Machine-learning estimates, not calculations

compound; method; remark; result
Pnma Cr3C2 (001)/Fm-3m Ag (110) interface; estimated r2SCAN+rVV10; -; separation work 2.54 J m⁻²
P6/mmm ZrB2 (10-11)/C2/m NbAs2 (001) interface; estimated r2SCAN+rVV10; -; separation work 3.12 J m⁻²
Fm-3m Xe (100)/I-42m Ag2BaGeS4 (001) interface; estimated r2SCAN+rVV10; -; separation work 0.17 J m⁻²
P4/mmm SrNb4O6(001) on Fm-3m LuS(100); estimated r2SCAN+rVV10; -; separation work 1.58 J m⁻²
Im-3m Ir3Ge7(110) on Fm-3m KI(110); estimated r2SCAN+rVV10; this method failed a lab check: work of separation; separation work 0.52 J m⁻²
P-6m2 GaSe (0001)/Fm-3m Cs2SnCl6 (111) interface; estimated r2SCAN+rVV10; -; separation work 0.24 J m⁻²
Fd-3m La2Sn2O7(100) on Cmc21 Bi2SiO5(100); estimated r2SCAN+rVV10; -; separation work 1.91 J m⁻²
P213 CoSi(100) on Pm-3m SrTiO3(100); estimated r2SCAN+rVV10; this method failed a lab check: work of separation; separation work 1.5 J m⁻²
R-3m CdCN2(01-12) on P42/mnm GeO2(110); estimated r2SCAN+rVV10; -; separation work 0.81 J m⁻²
Ibam Ti6Ge5 (011)/R-3m RbNdSe2 (0001) interface; estimated r2SCAN+rVV10; this method failed a lab check: work of separation; separation work 0.38 J m⁻²
Pnma NiSi (011)/Fm-3m CaF2 (111) interface; estimated r2SCAN+rVV10; this method failed a lab check: work of separation; separation work 0.58 J m⁻²
I4/mmm MoSi2 (001)/R-3 BaSnF6 (11-20) interface; estimated r2SCAN+rVV10; this method failed a lab check: work of separation; separation work 0.56 J m⁻²
Au (111)/ZrSi2 (001) interface; estimated r2SCAN+rVV10; this method has passed no lab check, and failed one on pairs that react; ideal work of separation (W_sep) 2.52 J m⁻²
NiAl(110) on LaScO3(001) (orthorhombic perovskite structure); estimated r2SCAN+rVV10; this method failed a lab check: a work of adhesion's change between two substrates; ideal work of separation (W_sep) 1.49 J m⁻²
R-3c Ni3C(10-14) on Cmcm TlI(010); estimated r2SCAN+rVV10; this method failed a lab check: work of separation; separation work 1.42 J m⁻²
Fm-3m HoAs (100)/Fm-3m TiN (100) interface; estimated r2SCAN+rVV10; -; separation work 1.26 J m⁻²
Fm-3m ZrB12 (100)/Pnna GeAsSe (001) interface; estimated r2SCAN+rVV10; this method failed a lab check: work of separation; separation work 0.92 J m⁻²
P4_2/mnm MgF2 (110)/I4_1/amd LuPO4 (100) interface; estimated r2SCAN+rVV10; -; separation work 0.61 J m⁻²
Pnma PdSi (011)/P6/mmm ZrB2 (11-20) interface; estimated r2SCAN+rVV10; -; separation work 3.83 J m⁻²
P-3m1 Ag2F (01-11)/F-43m TiCoSb (110) interface; estimated r2SCAN+rVV10; this method failed a lab check: work of separation; separation work 1.87 J m⁻²
Pnma Pt2Ge3 (100)/P6_3/mmc YSF (0001) interface; estimated r2SCAN+rVV10; this method failed a lab check: work of separation; separation work 0.6 J m⁻²
Os (0001)/ZnAl2O4 (001) interface; estimated r2SCAN+rVV10; this method failed a lab check: a work of adhesion's change between two substrates; ideal work of separation (W_sep) 1.08 J m⁻²
Rh (111)/CaTiO3 (100) interface; estimated r2SCAN+rVV10; this method failed a lab check: a work of adhesion's change between two substrates; ideal work of separation (W_sep) 1.16 J m⁻²
R-3m CdCl2 (0001)/Imma Ca3GeO (110) interface; estimated r2SCAN+rVV10; -; separation work 1 J m⁻²
Fd-3m PrMg2 (110)/C2/m CoGe (001) interface; estimated r2SCAN+rVV10; -; separation work 3.27 J m⁻²
Pm-3m HoTl (110)/P6_3/mmc Co (10-10) interface; estimated r2SCAN+rVV10; -; separation work 3.12 J m⁻²
P63/mmc C(0001) on Fm-3m VN(100); estimated r2SCAN+rVV10; -; separation work 0.43 J m⁻²
Pb (111)/YB-terminated YB2 (11−21) interface; estimated r2SCAN+rVV10; this method has passed no lab check, and failed one on pairs that react; ideal work of separation (W_sep) 1.32 J m⁻²
I4/mmm Sr3Ti2O7(001) on Fm-3m BaF2(110); estimated r2SCAN+rVV10; -; separation work 0.52 J m⁻²
R-3m PdCoO2(01-12) on I-42d CuAlS2(101); estimated r2SCAN+rVV10; this method failed a lab check: work of separation; separation work 0.86 J m⁻²
Pm-3m ZrRh3 (100)/Pnnm CrB4 (101) interface; estimated r2SCAN+rVV10; -; separation work 4.78 J m⁻²
R3m NiS(10-11) on I4/mcm CuAl2(101); estimated r2SCAN+rVV10; -; separation work 1.98 J m⁻²